| Formula | Symmetry | Functional | Static dielectric constant |
|---|---|---|---|
| CsY(NH2)4 | P4/n | ML-r²SCAN and r²SCAN+rVV10 | 8.8 |